Estimates for ideal, clean interfaces

Crystal & Functional & Remark & Result \\
\hline
Zn (0001) bonded to TiSi (210) (FeB structure) & ML-estimated r2SCAN+rVV10 & this method has passed no lab check, and failed one on pairs that react & interface separation energy 1.91 J m⁻² \\
P-6m2 TaN(10-10) on Imm2 Cu2SnTe3(010) & ML-estimated r2SCAN+rVV10 & - & work of separation per unit area 0.51 J m⁻² \\
Cu (100) grown on Nb5Ge3 (211) & ML-estimated r2SCAN+rVV10 & - & work of separation per unit area 3.27 J m⁻² \\
I4/mmm In(101) on P4/nmm PrOBr(001) & ML-estimated r2SCAN+rVV10 & this method failed a lab check: work of separation & work of separation per unit area 0.24 J m⁻² \\
SrGd2O4 (001) grown on rhombohedral GeTe (11-20) & ML-estimated r2SCAN+rVV10 & - & work of separation per unit area 0.61 J m⁻² \\
F-43m GaP(100) on Fd-3m MgAl2O4(100) & ML-estimated r2SCAN+rVV10 & - & work of separation per unit area 2.53 J m⁻² \\
I4/mmm K2MgH4(001) on P42/mnm GeO2(100) & ML-estimated r2SCAN+rVV10 & - & work of separation per unit area 0.53 J m⁻² \\
TiGa3 (001) grown on YNi2 (100) & ML-estimated r2SCAN+rVV10 & - & work of separation per unit area 3.13 J m⁻² \\
CuAu (101) bonded to Nb2C (01−12) (anti-CdI2 structure) & ML-estimated r2SCAN+rVV10 & this method has passed no lab check, and failed one on pairs that react & interface separation energy 3.07 J m⁻² \\
SrS (100) grown on CuRhO2 (01-12) & ML-estimated r2SCAN+rVV10 & - & work of separation per unit area 1.14 J m⁻² \\
SrZn2P2 (0001) grown on t-HfO2 (100) & ML-estimated r2SCAN+rVV10 & - & work of separation per unit area 1.26 J m⁻² \\
Ti5Se4 (100) grown on SiO2 (100) [P4_12_12] & ML-estimated r2SCAN+rVV10 & this method failed a lab check: work of separation & work of separation per unit area 1.72 J m⁻² \\
orthorhombic SrZrO3 (010) grown on Cu2S (101) & ML-estimated r2SCAN+rVV10 & - & work of separation per unit area 0.91 J m⁻² \\
Pt2B (0001) grown on Ca3VN3 (010) & ML-estimated r2SCAN+rVV10 & this method failed a lab check: work of separation & work of separation per unit area 1.8 J m⁻² \\
C2/m Ni3Sn4(100) on Im-3m Nb(110) & ML-estimated r2SCAN+rVV10 & - & work of separation per unit area 3.29 J m⁻² \\
Mo2C (010) grown on Fe (110) & ML-estimated r2SCAN+rVV10 & - & work of separation per unit area 4.55 J m⁻² \\
SnO (001) grown on In6S7 (001) & ML-estimated r2SCAN+rVV10 & - & work of separation per unit area 0.34 J m⁻² \\
Os (10-11) grown on YPt2 (110) & ML-estimated r2SCAN+rVV10 & - & work of separation per unit area 3.94 J m⁻² \\
MgAu (111) grown on La2TiO5 (001) & ML-estimated r2SCAN+rVV10 & this method failed a lab check: work of separation & work of separation per unit area 1.59 J m⁻² \\
Rh2P (111) grown on Y2Si2O7 (110) & ML-estimated r2SCAN+rVV10 & this method failed a lab check: work of separation & work of separation per unit area 0.98 J m⁻² \\
P4/mmm K2PdCl4(001) on Fmmm Cs2P3(001) & ML-estimated r2SCAN+rVV10 & - & work of separation per unit area 0.66 J m⁻² \\
Ti2GaN (0001) grown on hexagonal Si3N4 (10-10) & ML-estimated r2SCAN+rVV10 & this method failed a lab check: work of separation & work of separation per unit area 4.18 J m⁻² \\
Co2MnAl (100) grown on SiSe2 (110) & ML-estimated r2SCAN+rVV10 & this method failed a lab check: work of separation & work of separation per unit area 1.17 J m⁻² \\
Na (110) bonded to Mo2N (100) (anti-anatase structure) & ML-estimated r2SCAN+rVV10 & this method has passed no lab check, and failed one on pairs that react & interface separation energy 1.15 J m⁻² \\
Li3P (0001) grown on CaAgAs (10-10) & ML-estimated r2SCAN+rVV10 & - & work of separation per unit area 1.37 J m⁻² \\
NiAs (10-10) grown on KI (100) & ML-estimated r2SCAN+rVV10 & this method failed a lab check: work of separation & work of separation per unit area 0.26 J m⁻² \\
BaNbO3 (100) grown on trigonal La2O3 (0001) & ML-estimated r2SCAN+rVV10 & this method failed a lab check: work of separation & work of separation per unit area 1.34 J m⁻² \\
MgB2 (10-10) grown on t-ZrO2 (100) & ML-estimated r2SCAN+rVV10 & this method failed a lab check: work of separation & work of separation per unit area 2.44 J m⁻² \\
Rh2P (110) grown on RhSi (110) & ML-estimated r2SCAN+rVV10 & - & work of separation per unit area 3 J m⁻² \\
ZnF2 (100) grown on PbSe (100) & ML-estimated r2SCAN+rVV10 & - & work of separation per unit area 0.36 J m⁻² \\
Ba2ZrO4 (001) grown on MgSiAs2 (101) & ML-estimated r2SCAN+rVV10 & - & work of separation per unit area 0.71 J m⁻² \\
Cs2GeF6 (111) grown on SrAl4O7 (100) & ML-estimated r2SCAN+rVV10 & - & work of separation per unit area 0.47 J m⁻² \\